Estimates for ideal, clean interfaces

- Fm-3m Cu(110) on I-42d CuGaS2(110): ML-predicted r2SCAN+rVV10 (remark: this method failed a lab check: work of separation) work of separation 1.5 J m⁻²
- pyrite-type PdSb2(100)/cubic TbNiSb(100) junction: ML-predicted r2SCAN+rVV10 (remark: this method failed a lab check: work of separation) work of separation 1.8 J m⁻²
- rhombohedral NiS(11-20)/rhombohedral NaScO2(0001) junction: ML-predicted r2SCAN+rVV10 (remark: this method failed a lab check: work of separation) work of separation 0.8 J m⁻²
- C2/m NbTe2(10-1) on Fd-3m MgSc2S4(100): ML-predicted r2SCAN+rVV10 (remark: this method failed a lab check: work of separation) work of separation 0.4 J m⁻²
- Pnma LaScO3(001) on Fm-3m NaBr(110): ML-predicted r2SCAN+rVV10 work of separation 1 J m⁻²
- CuZn(110) on a wolframite-type InTaO4(−111) substrate: ML-predicted r2SCAN+rVV10 (remark: this method failed a lab check: a work of adhesion's change between two substrates) work of separation 1.1 J m⁻²
- 6H SiC(0001)A/tetragonal RbAlF4(100) junction: ML-predicted r2SCAN+rVV10 work of separation 1.1 J m⁻²
- tetragonal TaP(101)/bcc Cr(110) junction: ML-predicted r2SCAN+rVV10 work of separation 4 J m⁻²
- orthorhombic PtSi(101)/orthorhombic Ba2ZnSb2(011) junction: ML-predicted r2SCAN+rVV10 (remark: this method failed a lab check: work of separation) work of separation 1.8 J m⁻²
- hexagonal Hf(10-10)/trigonal Ta2C(10-10) junction: ML-predicted r2SCAN+rVV10 work of separation 7.6 J m⁻²
- Fd-3m C(100) on I41/a CaMoO4(101): ML-predicted r2SCAN+rVV10 work of separation 0.6 J m⁻²
- face-centered cubic Pd(110)/B35 CoSn(10-10) junction: ML-predicted r2SCAN+rVV10 work of separation 3.8 J m⁻²